Estimates, from a fitted model

# ML-estimated shear modulus [GPa]; ML-estimated thermal conductivity κ [W/(m K)]; ML-estimated Debye temperature [kelvins]; ML-estimated fusion temperature [kelvins]
Lu0.9Gd0.1VO4: 54 6.9 400 2020
Ge0.8Bi0.2: 27 10 220 623
Ta0.1Nb0.9Cu2: 72 42 360 1431
hexagonal Ti0.5Nb0.5B1.97 (P6/mmm): 250 110 1000 3269
AlO6PSn: 71 9 580 1654
Rb3LaF6: 13 1.2 220 1217
Sr2Li3LaO7: 47 1.8 430 1537
CrRh2O6: 64 8 450 1479